We used a machine-learned model to estimate what the named method would give for every value below; these are not calculations or measurements. Some random noise has been added.

The binding energy (energy released when two neutral defects form a neutral pair) that estimated HSE06 assigns to Cr substituting for Si and As on the Si sublattice on neighbouring sites in 4H-SiC is 2.7 eV.
The estimated r2SCAN+rVV10 data give the work of separation for the Ir(111)/CaWO4(001) (scheelite structure) interface with an amount of Cl equivalent to 0.62 ML (remark: this method failed a lab check: a work of adhesion's change between two substrates) as about 0.44 J/m2.
For the neutral binding energy (referenced to the two isolated neutral defects, positive if pairing is favoured) of a defect pair in WS2 (P63/mmc) with one Cd atom in place of a host W atom next to the Se-on-S substitution, estimated HSE06 yields 0.20 eV.
For the defect-pair binding energy for the Ti interstitial immediately neighbouring F at a site normally held by N in wurtzite GaN (remark: all defects neutral), the estimated HSE06 value is 0.3 eV.
If estimated HSE06 is used for a monovacancy with three Be and one Se substituted in its first shell in Ge (Fd-3m) (remark: all defects neutral), the resulting total cluster binding energy is 4.35 eV.
At the estimated HSE06 level, the binding energy (neutral pair relative to its separate neutral parts, positive if bound) for a pair of adjacent defects in zinc-blende BAs comprising a single Y atom replacing B and a single Ru interstitial is 1.7 eV.
The short answer is that the estimated HSE06 binding energy (drop in energy from two distant neutral defects to one neutral pair) for germanium containing a substitutional Ni atom and Cu at a site normally held by Ge as nearest neighbours is 0.1 eV.
For Ir(001) in contact with IrO2(101) (rutile structure) across an interface containing 8.8 atoms of C per square nanometre (remark: not checked against measurements), we find the estimated r2SCAN relaxed work of separation to be about 2.1 J/m².
Turning to a complex of an extra Nb atom between lattice sites and the Zn-on-C substitution at nearest-neighbour separation in diamond, the estimated HSE06 neutral binding energy (referenced to the two isolated neutral defects, positive if pairing is favoured) amounts to 7.1 eV.
